Machine-learning estimates, not calculations

Crystal  Method  Remark  Work of separation [J/m²]
Ac(110) (Fm-3m)/YScO3(100) (Pnma) stack  estimated r²SCAN+rVV10  this method failed a lab check: work of separation  1.32
Pb(111) on tetragonal zirconia-type ZrO2(001)  estimated r²SCAN+rVV10  this method failed a lab check: a work of adhesion's change between two substrates  0.44
Im-3m K(111) on Pm-3m TiRu(111)  estimated r²SCAN+rVV10  -  1.32
I41/a BaMoO4(112) on Fd-3m La2Sn2O7(100)  estimated r²SCAN+rVV10  -  0.91
Zr(0001) (P6_3/mmc)/YPt3(100) (Pm-3m) stack  estimated r²SCAN+rVV10  -  5.71
V3B2(201) (P4/mbm)/VB(001) (Cmcm) stack  estimated r²SCAN+rVV10  -  5.28
Ta5B6(010) (Cmmm)/LaGa2(10-11) (P6/mmm) stack  estimated r²SCAN+rVV10  -  2.9
WSi2(110) (I4/mmm)/AgScSe2(0001) (P-3m1) stack  estimated r²SCAN+rVV10  this method failed a lab check: work of separation  1.41
Pm-3m ScPd3(110) on F-43m BP(110)  estimated r²SCAN+rVV10  this method failed a lab check: work of separation  2.67
BaS(100) (Fm-3m)/CdSe(100) (F-43m) stack  estimated r²SCAN+rVV10  -  0.68
P42/mnm GeO2(110) on Pnnm FeAs2(101)  estimated r²SCAN+rVV10  -  1.37
Co2MnGe(111) (Fm-3m)/La2O2S(0001) (P-3m1) stack  estimated r²SCAN+rVV10  this method failed a lab check: work of separation  2.34
NdMg2(100) (Fd-3m)/NbN(10-12) (P-6m2) stack  estimated r²SCAN+rVV10  -  3.62
TaNi3(010) (Pmmn)/Ir(110) (Fm-3m) stack  estimated r²SCAN+rVV10  -  5.49
RuO2(110) (P4_2/mnm)/AuI(001) (P4_2/ncm) stack  estimated r²SCAN+rVV10  this method failed a lab check: work of separation  0.39
PdCoO2(01-12) (R-3m)/CsF(100) (Fm-3m) stack  estimated r²SCAN+rVV10  this method failed a lab check: work of separation  0.53
MoP(0001) (P-6m2)/TiN(100) (Fm-3m) stack  estimated r²SCAN+rVV10  -  3.17
Zn(0001) on Sc2Si2O7(110) (thortveitite structure)  estimated r²SCAN+rVV10  this method failed a lab check: a work of adhesion's change between two substrates  0.42
P-3m1 NiTe2(0001) on P6/mmm YCu5(0001)  estimated r²SCAN+rVV10  -  1.83
Cd(10-10) (P6_3/mmc)/Ti3O(10-10) (P-31c) stack  estimated r²SCAN+rVV10  -  2.44
Mg(0001) (P6_3/mmc)/ThCl4(101) (I4_1/amd) stack  estimated r²SCAN+rVV10  this method failed a lab check: work of separation  0.17
Pnma IrSi(011) on P6/mmm YCu5(0001)  estimated r²SCAN+rVV10  -  3.39
P42/mnm IrO2(100) on Fm-3m HfC(100)  estimated r²SCAN+rVV10  -  2.48
Ta(100) (Im-3m)/SrCN2(01-12) (R-3m) stack  estimated r²SCAN+rVV10  this method failed a lab check: work of separation  1.2
Y2BiO2(101) (I4/mmm)/Ba2PCl(0001) (R-3m) stack  estimated r²SCAN+rVV10  this method failed a lab check: work of separation  0.45
Hf5Ge3(0001) (P6_3/mcm)/TlCl(110) (Pm-3m) stack  estimated r²SCAN+rVV10  this method failed a lab check: work of separation  1.4
PrN(100) (Fm-3m)/YNbO4(010) (C2/c) stack  estimated r²SCAN+rVV10  -  1.11
NbGe2(0001) (P6_222)/KLaO2(0001) (R-3m) stack  estimated r²SCAN+rVV10  this method failed a lab check: work of separation  0.35
I41md TaAs(103) on Pm-3m MgAu(110)  estimated r²SCAN+rVV10  -  1.45
Fm-3m BaO(100) on P-3m1 CaZn2As2(10-11)  estimated r²SCAN+rVV10  -  0.95
Ag(111) (Fm-3m)/Ni3Si(110) (Pm-3m) stack  estimated r²SCAN+rVV10  -  2.77
Ba3In2O6(001) (I4/mmm)/SiSe2(110) (Ibam) stack  estimated r²SCAN+rVV10  -  0.24